Crystal; Space group; System; Method; Remark; Result
tetragonal ZrH2(101) on top of orthorhombic Sc2Te3(001); -; -; ML-r2SCAN+rVV10 with HSE06 band edges; this method failed a lab check; electron barrier 0.09 eV
HfZr7Ga7SnAu8; R-3m; -; ML-r2SCAN; -; estimated band gap 0.00 eV
Ti2BC; Pmma; -; ML-r2SCAN; -; estimated band gap 0.00 eV
LiBaAgSiS4; I-4; diffusion of interstitial Ag, ion charge: 1, path: the easiest; ML-HSE06 on a learned potential's paths; -; migration barrier 0.10 eV
AgYF4; P1; -; ML-r2SCAN; without LO-TO splitting; top optical phonon 456 cm⁻¹
CsAlGeO4; P6_3; -; ML-DD-RSH-CAM; -; estimated band gap 8.38 eV
CuV2Se4Po2; C2/m; -; ML-HSE06; -; estimated band gap 0.00 eV
ScTe4Se8; P2/m; -; ML-GW (G0W0@HSE06); -; estimated band gap 0.26 eV
NaCaGeO3(OH); P2_1; -; ML-r2SCAN; -; hole mass 7.8 m_e
TmBiTe3; P2_1/m; -; ML-r2SCAN and r2SCAN+rVV10; -; static permittivity 24.1
BaCuInP2(100) surface; C2/m; from the bulk band edges; ML-HSE06; -; ionization potential 3.47 eV
non-crystalline Lu0.59Zr0.41O1.71; -; -; ML-r2SCAN+rVV10; a learned potential made the glass; formation energy -3.73 eV/atom
amorphous Hf50Pb28Y22 oxide; -; -; ML-r2SCAN; a learned potential made the glass; static dielectric constant 20.8
TlTa3O9; P2_1; -; ML-r2SCAN; without LO-TO splitting; top optical phonon 954 cm⁻¹
Ba4MgMn4Ag3; Cm; -; ML-r2SCAN; -; resistivity at 300 K 125 μΩ cm
cubic SiC2N4(111)/cubic InAs(100) heterointerface; -; -; ML-r2SCAN+rVV10 with HSE06 band edges; -; valence offset (film less substrate) -2.09 eV
non-crystalline S0.82Ga0.14Sb0.04; -; -; ML-r2SCAN+D3; a learned potential made the glass; estimated gap without tail states 1.55 eV
Y5Zr3Ni16P12; P-62m; -; ML-PBEsol; -; resistivity at 300 K 108 μΩ cm
amorphous La97Zr3 oxide; -; -; ML-r2SCAN+rVV10; a learned potential made the glass; density 6.18 g/cm³
CsKPuF6; Pmm2; -; ML-r2SCAN; -; hole mass 41 m_e
YTiTeAs; Fd-3m; -; ML-r2SCAN; -; bulk modulus 77 GPa
Mg20Sn6Bi9; P4/nmm; -; ML-rev-vdW-DF2; -; energy of formation -0.16 eV per atom
Sr2Zr3O8; C2/m; O-site F; ML-r2SCAN with HSE06 band edges; further charges may be stable; transition level above valence band (+1/0) 4.93 eV
SrCaBiF2; I4mm; -; ML-r2SCAN; -; energy of formation -2.95 eV per atom